Surrogate-model predictions

At the ML-r2SCAN+rVV10 level, Ni3B(010) grown on TbZn(110) shows a work per unit area to separate the interface into two free surfaces of 3.8 J m⁻².